Surrogate-model predictions

α-Al2O3, complex of gallium at an aluminum site and substitutional strontium on the aluminum sublattice | surrogate HSE06 | energy released by the reaction Ga_Al(0) + Sr_Al(-1) → Ga_Al–Sr_Al(-1) 0.06 eV
monoclinic gallium(III) oxide, complex of a Ba substitutional on Ga and the vanadium interstitial | surrogate HSE06 | binding energy (E_F at the CBM, positive if bound) 0.48 eV
3C-SiC in F-43m, S on C's site next to S on Si's site | surrogate HSE06 | binding energy (positive if they attract) (Fermi level at mid-gap) -0.39 eV
monoclinic HfO2, complex of the Ba_Hf substitutional defect and interstitial K at nearest-neighbour separation | ML-estimated HSE06 | binding energy (positive if they attract) (Ba_Hf(0) + K_i(+1) → Ba_Hf–K_i(+1)) 0.43 eV
MgO in Fm-3m, As_O substitution paired with substitutional Sn on the Mg sublattice | ML-predicted HSE06 | fixed-charge binding energy for As_O(-1) + Sn_Mg(0) → As_O–Sn_Mg(-1) 0.9 eV
diamond cubic Si in Fd-3m, P on Si's site next to interstitial vanadium (V, which isn't a vacancy) | surrogate HSE06 (remark: shallow levels aren't counted) | (2+/+) level relative to the valence band maximum 0.49 eV
β-Si3N4, 1NN complex of substitutional As on the Si site with the Ca-on-Si substitution | ML-predicted HSE06 | binding energy (positive if they attract) (As_Si(+1) + Ca_Si(-1) → As_Si–Ca_Si(0)) 1.05 eV
In0.5Ga0.5As, with In and Ga in alternate (001) planes (the real alloy is mostly random), Sn on Ga's site next to interstitial C | estimated HSE06 | binding energy in the neutral charge state 0.13 eV
diamond, -2 state of vacancy-mediated Se_C (V_C partner) | surrogate r2SCAN | long-range migration barrier 8.85 eV
wurtzite AlN, Ca_Al-Cl_N pair | ML-estimated HSE06 | binding energy for all-neutral constituents 4.72 eV
monoclinic ZrO2, substitutional Be on the Zr site with the Cl-on-O substitution as its nearest neighbour | estimated HSE06 | energy lowering upon pairing, Be_Zr(-2) + Cl_O(+1) → Be_Zr–Cl_O(-1) 2.25 eV
GeO2, interstitial Te in the +4 charge state, α-quartz | ML-predicted r2SCAN | hopping barrier for long-range diffusion 1.35 eV